## Sc3Al2Si4Ir4Rh2 (I4/mmm)
ML-r2SCAN results
predicted electronic band gap: 0.00 eV

## MgScSb2 (P-3m1)
ML-r2SCAN results
enthalpy of formation: -0.66 eV/atom